Surrogate-model predictions for materials that may not exist:

ML-r2SCAN predicts that the Sr3GaN3 (100) surface in P21/c, monoclinic has a specific surface energy of 0.8 J m⁻².

ML-r2SCAN gives the (100) surface of C19H17NS2 in P-1 a specific surface energy of 0.0 J m⁻².